A fitted model's guesses (not first-principles results).

[ML-r2SCAN+rVV10] triclinic BaBi₄Eu₄K₂Sr (space group P1̄, no. 2): average electron effective mass = 0.48 m_0
[ML-r2SCAN+U] SrCr(PO4)2 (space group P-3): average electron effective mass = 3.0 m_0
[ML-r2SCAN+rVV10, without spin-orbit coupling, over all directions] monoclinic KLi₂NaTe₈Y₄ (space group P2/m, no. 10): average electron effective mass = 0.49 m_0
[ML-r2SCAN+rVV10] monoclinic Ca₃YAs₃ (calcium yttrium arsenide) (space group P2₁, no. 4): average electron effective mass = 0.75 m_0
[ML-r2SCAN+rVV10, without spin-orbit coupling, over all directions] tetragonal MgHg₂Cd₂Te₅ (magnesium mercury cadmium telluride) (space group I4̄m2, no. 119): average electron effective mass = 0.075 m_0
[ML-r2SCAN+rVV10] AgMgCl4 (space group P21/c): average electron effective mass = 9.2 m_0
[ML-r2SCAN+rVV10] C8H9ClBr4O (space group C2/m): average electron effective mass = 3.7 m_0
[ML-r2SCAN+U] V5Sb(PO4)6 (space group P1): average electron effective mass = 31 m_0
[ML-DFT-r2SCAN] Rb4Si2HgF14 (space group Fm-3m): average electron effective mass = 0.92 m_0
[ML-DFT-r2SCAN] monoclinic CdC₂N₂H₁₀Cl₄ (space group P2₁/c, no. 14): average electron effective mass = 0.66 m_0
[ML-DFT-r2SCAN] monoclinic Rb₂NaNpO₄ (rubidium sodium neptunium oxide) (space group P2/m, no. 10): average electron effective mass = 11.0 m_0
[ML-r2SCAN+U] monoclinic MgCrAl₄O₁₀ (magnesium chromium aluminum oxide) (space group C2, no. 5): average electron effective mass = 7.7 m_0
[ML-DFT-r2SCAN] monoclinic As₂H₂NaO₈Sc (space group Cc, no. 9): average electron effective mass = 0.56 m_0
[ML-r2SCAN+rVV10] monoclinic Cs₃LaY₂S₆ (cesium lanthanum yttrium sulfide) (space group C2/m, no. 12): average electron effective mass = 0.53 m_0
[ML-r2SCAN+rVV10] cubic As₄SiSr₄ (space group P4̄3n, no. 218): average electron effective mass = 1.22 m_0
[ML-DFT-r2SCAN] monoclinic RbBe₂H₅ (rubidium beryllium hydride) (space group C2, no. 5): average electron effective mass = 0.78 m_0
[ML-r2SCAN+rVV10] cubic Fr₂CsLuI₆ (francium cesium lutetium iodide) (space group Fm3̄m, no. 225): average electron effective mass = 0.96 m_0
[ML-r2SCAN+rVV10] Rb3Mg2Br2Cl5 (space group I4/mmm): average electron effective mass = 0.41 m_0
[ML-DFT-r2SCAN] orthorhombic intermetallic Rb₄Cd₂BiIn (space group Amm2, no. 38): average electron effective mass = 0.34 m_0
[ML-DFT-r2SCAN] monoclinic AsRuS (space group P2₁/c, no. 14): average electron effective mass = 1.64 m_0
[ML-r2SCAN+U+rVV10] trigonal KNiIrF₆ (potassium nickel iridium fluoride) (space group P312, no. 149): average electron effective mass = 18.3 m_0
[ML-r2SCAN+rVV10] triclinic ordered Mg₀.₂₅Cd₀.₇₅Te₂ (space group P1̄, no. 2): average electron effective mass = 0.40 m_0
[ML-DFT-r2SCAN] orthorhombic F₃O₃ReZn (space group Pmn2₁, no. 31): average electron effective mass = 7.7 m_0
[ML-DFT-r2SCAN] triclinic LaYMo₂N₆ (lanthanum yttrium molybdenum nitride) (space group P1, no. 1): average electron effective mass = 1.29 m_0
[ML-r2SCAN+rVV10] triclinic Cs₂Sc₂Ag₂Te₅ (cesium scandium silver telluride) (space group P1̄, no. 2): average electron effective mass = 1.03 m_0
[ML-DFT-r2SCAN] monoclinic RbCr₃S₅ (rubidium chromium sulfide) (space group C2/m, no. 12): average electron effective mass = 2.32 m_0
[ML-r2SCAN+rVV10] monoclinic AsCsSe₃Zn (space group P2₁/m, no. 11): average electron effective mass = 0.37 m_0
[ML-DFT-r2SCAN] orthorhombic HgReO₄Cl·2H₂O (space group Cmcm, no. 63): average electron effective mass = 1.75 m_0
[ML-r2SCAN+rVV10] monoclinic C₆H₁₄AgIN₂S₄ (space group P2₁/m, no. 11): average electron effective mass = 3.1 m_0
[ML-r2SCAN+rVV10] rhombohedral LiGaO₃ (lithium gallium oxide) (space group R3̄, no. 148): average electron effective mass = 1.62 m_0
[ML-r2SCAN+rVV10, without spin-orbit coupling, over all directions] monoclinic GeO₆SiSn (space group Pm, no. 6): average electron effective mass = 0.34 m_0
[ML-r2SCAN+U] trigonal CrFLi₂O₂ (space group P3̄m1, no. 164): average electron effective mass = 5.0 m_0